Surrogate-model predictions

With surrogate r2SCAN+rVV10, we obtain for the N-terminated Ti3AlN(111)–Co(0001) interface (remark: this method has passed no lab check, and failed one on pairs that react) a work of separation (WoS) of 3.7 J/m2.